ML-r2SCAN gives an isolated Ge solute atom in La [P6_3/mmc, hexagonal] an enthalpy of solution from the pure element of -1.39 eV.
ML-r2SCAN gives an isolated Ni solute atom in face-centered cubic Pd an enthalpy of solution from the pure element of 0.03 eV.